Properties predicted by machine learning for known or invented materials

With ML-r2SCAN meta-GGA, we obtain for the YB₂/Si(110) interface, with Hf segregated at the interface an interfacial energy of 0.47 J/m^2. With ML-r2SCAN meta-GGA, we obtain for the RhSn/AlGaSb₂(110) interface an interfacial energy of 0.43 J/m^2. Calculations on the FePt/BP(001) interface with ML-r2SCAN meta-GGA yield an interfacial energy of 1.51 J/m^2. Calculations on the Sc₃Si₅/InAs(100) interface with ML-r2SCAN meta-GGA yield an interfacial energy of 0.21 J/m^2. Calculations on the PtSn/6H-SiC(0001) interface with ML-r2SCAN meta-GGA yield an interfacial energy of 1.35 J/m^2. With ML-r2SCAN meta-GGA, we obtain for Re2P on AlN(10-10) an interfacial energy of 2.45 J/m^2. Calculations on the YC₂/ZnS(110) interface with ML-r2SCAN meta-GGA yield an interfacial energy of -0.92 J/m^2. Calculations on Gd on GaAs(110) with ML-r2SCAN meta-GGA yield an interfacial energy of -3.41 J/m^2. With ML-r2SCAN meta-GGA, we obtain for the LaRh₂/InAlAs₂(110) interface an interfacial energy of -0.10 J/m^2. Calculations on PdGe on ZnO(000-1) with ML-r2SCAN meta-GGA yield an interfacial energy of 1.30 J/m^2. With ML-r2SCAN meta-GGA, we obtain for the PtBi/6H-SiC(000-1) interface an interfacial energy of 0.78 J/m^2. With ML-r2SCAN meta-GGA, we obtain for the LaCu₂/InGaP₂(110) interface an interfacial energy of -1.38 J/m^2. With ML-r2SCAN meta-GGA, we obtain for the Hf₃Rh₅/GaAs(110) interface an interfacial energy of 0.82 J/m^2. With ML-r2SCAN meta-GGA, we obtain for the RhPb₂/SiGe(100) interface an interfacial energy of 0.30 J/m^2. With ML-r2SCAN meta-GGA, we obtain for the YB₁₂/InAlP₂(001) interface an interfacial energy of 1.30 J/m^2. Calculations on the CuZn/H-terminated diamond(100) interface with ML-r2SCAN meta-GGA yield an interfacial energy of 1.30 J/m^2. Calculations on ScGa3 on β-Ga2O3(001) with ML-r2SCAN meta-GGA yield an interfacial energy of -0.72 J/m^2. Calculations on the VCoSi/ZnO(10-10) interface with ML-r2SCAN meta-GGA yield an interfacial energy of 1.83 J/m^2. With ML-r2SCAN meta-GGA, we obtain for the ReSi/ZnO(0001) interface an interfacial energy of -0.59 J/m^2. With ML-r2SCAN meta-GGA, we obtain for the ScRh₃/AlAs(001) interface an interfacial energy of 0.03 J/m^2. Calculations on the TiGa₃/O-terminated diamond(111) interface with ML-r2SCAN meta-GGA yield an interfacial energy of -5.00 J/m^2. Calculations on the NiGa/AlGaN₂(000-1) interface with ML-r2SCAN meta-GGA yield an interfacial energy of 1.73 J/m^2. With ML-r2SCAN meta-GGA, we obtain for Ti3Ga on InAlAs2(001) an interfacial energy of 0.10 J/m^2. Calculations on TiAl3 on InGaAs2(110) with ML-r2SCAN meta-GGA yield an interfacial energy of 0.98 J/m^2.